Formula; Space group; System; Theory; Remark; Result
ZnP2O4; P21/c; interstitial H, in the growth that favours it most; ML-r2SCAN+rVV10 with HSE06 band edges; further charges may be stable; defect formation enthalpy with the Fermi energy at midgap 1.49 eV
Ga3Sr3Ge2AsO14; P321; at 300 K; ML-r2SCAN meta-GGA; -; κ_lat without phonon-isotope scattering 1.88 W m⁻¹ K⁻¹
Sr0.5Pb0.5SnO3/Ba0.5Sr0.5Hf0.75Ti0.25O3 on BaTiO3(001); -; -; an ML model of a dielectric-dependent hybrid + spin-orbit coupling; this method failed a lab check; valence band lineup (Sr0.5Pb0.5SnO3 measured from Ba0.5Sr0.5Hf0.75Ti0.25O3) 0.80 eV
Mg4ZnS5; I-4m2; (114) surface; ML-r2SCAN meta-GGA; -; ionization potential (IP) 6.54 eV
interface of HgxMg1−xTe (x = 0.4375) with ZnxMg1−xTe (x = 0.5) grown on ZnS0.0625Te0.9375(001); -; -; ML-HSE06 + spin-orbit coupling; this method failed a lab check; conduction band lineup (Zn0.5Mg0.5Te measured from Hg0.4375Mg0.5625Te) 0.88 eV
tetragonal Rb2CaH4(001)/orthorhombic BaTiO3(100); -; -; ML-r2SCAN+rVV10 with HSE06 band edges; -; valence band lineup (Rb2CaH4 measured from BaTiO3) 0.57 eV
Ca2(HSbO3)3·H2O(100) slab; C2/c; from the bulk band edges; ML-HSE06 hybrid DFT; -; ionization potential (IP) 6.21 eV
AlRu on top of Al2O3, with 2 O/nm² at the interface; -; -; ML-r2SCAN meta-GGA; a learned potential made the glass; unrelaxed Wad 2.33 J/m2
PtF4; Fdd2; manganese dopant on a platinum site; ML-HSE06 hybrid DFT; further charges may be stable; acceptor ionization energy (-/0) 2.44 eV
Pt(Nb) alloy at 650 K; -; -; ML-r2SCAN meta-GGA; -; grain-boundary segregation free energy ΔG_seg -0.06 eV
Pd4Cu3SrO12; Im-3; -; ML-r2SCAN meta-GGA; -; modulus of elasticity in shear 75 GPa
MgGeF6·6H2O; R-3; -; ML-r2SCAN+rVV10; -; modulus of elasticity in shear 11.7 GPa
interface of InxGa1−xAs (x = 0.375) with InxGa1−xP (x = 0.5625) grown on GaAs(110); -; -; ML-HSE06 + spin-orbit coupling; this method failed a lab check; conduction band lineup (In0.5625Ga0.4375P measured from In0.375Ga0.625As) 0.40 eV
YWN3; Cc; -; ML-r2SCAN meta-GGA; -; static k value 21.7
K2Cd2C3O9; R3; -; ML-HSE06 hybrid DFT; -; predicted band gap 4.81 eV
CaSr3Sb2Se; Immm; -; ML-r2SCAN+rVV10; -; hole eff. mass 0.58 m_e
Ag2SrSiSeS3; P1; -; ML-r2SCAN meta-GGA; without LO-TO splitting; highest-frequency Γ mode without LO–TO splitting 514 cm^-1
Ta5Ge3B(0001) slab; P63/mcm; -; an ML model of the study of adsorption in HSE06+D4 (starting from r2SCAN's structures); -; N adsorption energy (HSE06+D4) -2.20 eV
GaAs0.125Sb0.875/Si0.65625Ge0.25Sn0.09375 on Si0.59Ge0.41(001); -; -; ML-HSE06 + spin-orbit coupling; this method failed a lab check; conduction band lineup (Si0.65625Ge0.25Sn0.09375 measured from GaAs0.125Sb0.875) -0.25 eV
brownmillerite Al2Ca2O5; -; calcium vacancy diffusion, ion charge: 2, path: the easiest; ML-r2SCAN on a learned potential's paths; -; migration barrier Em 1.75 eV
Sr4LiSiS4; Pban; -; ML-r2SCAN meta-GGA; -; hole eff. mass 1.28 m_e
CaSbO2F; Cmcm; fluorine monovacancy; ML-HSE06 hybrid DFT; further charges may be stable; acceptor ionization energy (-/0) 3.73 eV
AlPd7P2; I4/mmm; -; ML-r2SCAN meta-GGA; -; predicted band gap 0.00 eV
PbTiB2O6; R-3; -; ML-r2SCAN meta-GGA; -; static k value 31.2
SiLuSe4; Cmm2; -; ML-r2SCAN+rVV10; -; hole eff. mass 1.33 m_e
Li3Na3Rb4F10; Cmc21; -; ML-r2SCAN meta-GGA; without LO-TO splitting; highest-frequency Γ mode without LO–TO splitting 543 cm^-1
Al3GaO6; R-3; zirconium dopant on an aluminum site; ML-HSE06 hybrid DFT; further charges may be stable; acceptor ionization energy (-/0) 6.58 eV
Rb3KGeO4(1-13) slab; P-1; from the bulk band edges; ML-r2SCAN meta-GGA; -; ionization potential (IP) 3.25 eV
LiAsF6·H2O(121) slab; Imma; -; ML-r2SCAN+rVV10; -; ionization potential (IP) 9.01 eV
Ba2H19C8N3O23; P-1; -; ML-HSE06 hybrid DFT; -; high-frequency dielectric constant ε∞ 2.37
Co3K2Se4; C2; -; ML-HSE06 hybrid DFT; -; predicted band gap 2.19 eV
NbCrYO7; R-3; neutral chromium monovacancy, Cr-rich; ML-r2SCAN meta-GGA; -; formation energy 10.76 eV